A fitted model's guesses for real and hypothetical materials

1. Ru4RaO9 [Pmmn, orthorhombic], migration of the Ra interstitial, ion charge: 2, path: the easiest: ML-r²SCAN on a learned potential's paths migration barrier 2.10 eV
2. P-62m Pd2Si(0001) on P63/mmc WSe2(0001): ML-r²SCAN+rVV10 (remark: this method failed a lab check) work of separation 0.83 J/m²
3. film of Sr2Sn(100) [Pnma] on LaAlO3(100) [Pm-3m]: ML-r²SCAN+rVV10 with HSE06 band edges valence offset (film less substrate) 4.40 eV
4. GaAsSb (43.75% Sb)/AlAsP (43.75% P) heterojunction, (001) orientation, at the in-plane lattice constant of GaAs: ML-HSE06+SOC (remark: this method failed a lab check) hole barrier from the first layer into the second 1.35 eV
5. Ga3Cu8La3 [C2/m, monoclinic]: ML-r2SCAN predicted band gap 0.00 eV
6. Nb3In on ZnO(0001): ML-r2SCAN interface energy -1.69 J/m²
7. LaZn(111) [Pm-3m]/MoS2(0001) [P63/mmc] interface: ML-r²SCAN+rVV10 (remark: this method failed a lab check) work of separation 1.22 J/m²
8. (110)-oriented In2Te2Se surface [Imm2, orthorhombic], from the bulk band edges: ML-r²SCAN+rVV10 ionization potential 5.77 eV